Predictions of a model fitted to DFT for real and hypothetical materials (not calculations):

[ML-r²SCAN+U+rVV10] Zn5CrCoSbBr18 (space group P1): electron band mass = 17.3 m_0
[ML-r2SCAN meta-GGA] InTa7O19 (space group P-6c2): electron band mass = 1.37 m_0
[ML-r²SCAN+rVV10] Ba5SnS6 (space group C2/m): electron band mass = 0.49 m_0
[ML-r²SCAN+rVV10] CdAl2SiAs4 (space group I-42m): electron band mass = 0.34 m_0
[ML-r2SCAN meta-GGA] Ba2ScVO6 (space group Fm-3m): electron band mass = 0.95 m_0
[ML-r2SCAN meta-GGA] K5GaSn2 (space group P2_1/m): electron band mass = 0.35 m_0
[ML-r²SCAN+U] LiMoP2S7 (space group P21): electron band mass = 6.1 m_0
[ML-r²SCAN+rVV10] C9H20N2O4 (space group Cmc2_1): electron band mass = 4.3 m_0
[ML-r²SCAN+rVV10] NaTl2AsCl6 (space group R-3): electron band mass = 0.87 m_0
[ML-r²SCAN+rVV10] K2FeBeAs2 (space group P-4m2): electron band mass = 1.42 m_0
[ML-r²SCAN+rVV10] Nd3N2SeCl (space group Pnma): electron band mass = 0.92 m_0
[ML-r2SCAN meta-GGA] NaPaAs2 (space group R-3m): electron band mass = 7.8 m_0
[ML-r2SCAN meta-GGA] CsLuMo2O8 (space group Pbcn): electron band mass = 2.9 m_0
[ML-r²SCAN+U] NiAl2SiO6 (space group R3): electron band mass = 17.8 m_0
[ML-r²SCAN+rVV10] C11H9F2NO2 (space group P-1): electron band mass = 6.9 m_0
[ML-r²SCAN+U] MnMgO3 (space group Pnma): electron band mass = 1.03 m_0